Machine-learning estimates, not calculations

According to ML-estimated r2SCAN, diffusing Al interstitials [+1] in HfZrO4 (ordered ferroelectric) has a kinetic barrier to long-range diffusion of 1.89 eV.
At the ML-predicted HSE06 level, B interstitial with charge +1 in Sc2O3 (bixbyite) shows an activation energy for migration of 1.91 eV.
According to ML-estimated r2SCAN, migration of interstitial Sn in ZrSiO4 [I41/amd] (zircon-type, charge 0) has a hopping barrier for long-range diffusion of 0.4 eV.
According to surrogate r2SCAN, I(i) with charge +3 in SiC [F-43m] (3C) has a hopping barrier for long-range diffusion of 2.93 eV.
According to surrogate r2SCAN, diffusing O interstitials in the -2 charge state in BAs [F-43m] (zinc-blende) has a diffusion barrier of 1.81 eV.
According to ML-predicted DFT (r2SCAN), vanadium migration by the interstitial mechanism in HfO2 [P21/c] (monoclinic, charge +5) has a migration barrier of 2.17 eV.
According to ML-HSE06, substitutional Al on the Zn sublattice diffusing with a Zn vacancy in the -1 charge state in ZnS (zinc-blende) has a migration enthalpy of 1.63 eV.
According to ML-r2SCAN, Se_int^-2 in ZnTe (zinc-blende) has a migration barrier of 1.15 eV.